formula & space group & system & method & remark & result \\
\hline
As2Te3 & Pnn2 & (100) surface & ML-r2SCAN+rVV10 & - & ionization energy 4.9 eV \\
Si2NiSb4Pd3 & R-3 & - & ML-PBEsol with spin–orbit coupling & - & electrical resistivity at 300 K 29 uOhm cm \\
GaS monolayer on an Ag(100) electrode & - & - & ML-r2SCAN+rVV10 with HSE06 band edges & this method failed a lab check & Schottky barrier to the conduction band 0.5 eV \\
La$_{2}$PtO$_{4}$ & Cmce & (001) surface plane & ML-r2SCAN+rVV10 & - & surface energy σ 1.3 J/m² \\
CaMnO$_{3}$ & Pmm2 & (010) surface plane, from the bulk band edges & ML-r2SCAN+U & - & ionization energy 6.8 eV \\
CsRb4Na7Ge68 & Fd-3m & - & ML-r2SCAN & without LO-TO splitting & highest optical phonon frequency at Γ 294 1/cm \\
GaN(10-10)/Ca$_{5}$Sb$_{3}$ interface & - & - & ML-r2SCAN & - & energy per unit interface area 0.8 J/m² \\
Bi$_{2}$OSe$_{2}$ & P-1 & - & ML-r2SCAN and r2SCAN+rVV10 & - & static dielectric constant ε$_{0}$ 42 \\
Mn$_{2}$Si$_{7}$Ru$_{4}$Pt & P6/mmm & - & ML-r2SCAN & - & bulk modulus B$_{0}$ 195 GPa \\
GaAs/In0.25Al0.6875Ga0.0625As on InP(001) & - & - & ML-HSE06 with spin–orbit coupling & this method failed a lab check & conduction band lineup (In$_{0.25}$Al$_{0.6875}$Ga$_{0.0625}$As measured from GaAs) 0.5 eV \\
Cu$_{2}$GeS$_{3}$ & Cc & Mg atom occupying a Ge lattice site (Mg$_\text{Ge}$) & ML-HSE06 & further charges may be stable & (0/-1) charge transition level above the VBM 0.0 eV \\
GaTe monolayer on a Hf(0001) electrode & - & - & ML-r2SCAN+rVV10 with HSE06 band edges & this method failed a lab check & Schottky barrier to the conduction band 0.7 eV \\
Ti & P6$_{3}$/mmc & single ruthenium impurity atom & ML-r2SCAN & - & solution enthalpy referenced to the pure solute element -0.2 eV \\
Bi3AsS3 & P21/m & - & ML-r2SCAN+rVV10 & - & estimated E$_{gap}$ 0.5 eV \\
ScSi$_{4}$Ni$_{3}$GeB$_{6}$ & Cmmm & - & ML-r2SCAN & - & bulk modulus B$_{0}$ 176 GPa \\
Pd$_{2}$As$_{5}$ & P4/mbm & pair of As_Pd and Pd_As antisite defects, charge: 0 & ML-r2SCAN & - & close anti-site pair energy 1.6 eV \\